Surrogate-model predictions

monoclinic HfO2 [#14], complex formed by a Br atom occupying an O lattice site and a Ta atom occupying a Hf lattice site (Br_O–Ta_Hf)
functional: ML-HSE
binding energy of the complex (E_F = E_v + E_g/2, positive if bound): -0.17 eV